# Predictions of a model fitted to DFT for known or invented materials

ML-hybrid DFT (HSE06) run on magnesium selenate in Cmcm, #63, interstitial H atom (remark: further charges may be stable) finished: trap level Et − Ev (+/0) = 3.56 eV